Machine-learning estimates, not calculations

At the ML-r2SCAN+rVV10 level, a film of hexagonal PtSn (10-10) on rhombohedral CdCN2 (11-20) (remark: this method failed a lab check: work of separation) shows a work of separation of 0.94 J/m².

According to ML-r2SCAN+rVV10, a film of C15 YRh2 (110) on cubic ErAuSn (110) (remark: this method failed a lab check: work of separation) has a work of separation of 3.12 J/m².

At the ML-r2SCAN+rVV10 level, a film of TaN (10-11) (P-62m) on tetragonal MnIr (112) shows a work of separation of 3.31 J/m².

According to ML-r2SCAN+rVV10, a film of hexagonal FeSn (20-21) on trigonal SrZn2As2 (10-11) (remark: this method failed a lab check: work of separation) has a work of separation of 0.88 J/m².

At the ML-r2SCAN+rVV10 level, a film of hexagonal Hf (0001) on CsCl-type TmTl (100) shows a work of separation of 3 J/m².

At the ML-r2SCAN+rVV10 level, P21/m Pt6Si5(001) on Fm-3m CsF(110) (remark: this method failed a lab check: work of separation) shows a work of separation of 0.73 J/m².

At the ML-r2SCAN+rVV10 level, a film of orthorhombic PtSi (011) on orthorhombic Ge2ON2 (100) (remark: this method failed a lab check: work of separation) shows a work of separation of 2.6 J/m².

At the ML-r2SCAN+rVV10 level, Fm-3m LaTe(100) on I4/mmm Ca4P2O(001) (remark: this method failed a lab check: work of separation) shows a work of separation of 1.2 J/m².

According to ML-r2SCAN+rVV10, a film of triclinic Nb2Se9 (001) on cubic CrN (100) has a work of separation of 0.71 J/m².

According to ML-r2SCAN+rVV10, Cd (0001) on a litharge-structured PbO (001) substrate (remark: this method failed a lab check: a work of adhesion's change between two substrates) has a work of separation of 0.42 J/m².

At the ML-r2SCAN+rVV10 level, Fm-3m Au(111) on P2/c ScNbO4(110) (remark: this method failed a lab check: work of separation) shows a work of separation of 0.62 J/m².

According to ML-r2SCAN+rVV10, a film of tetragonal Sn (110) on cubic AuZn (111) has a work of separation of 1.62 J/m².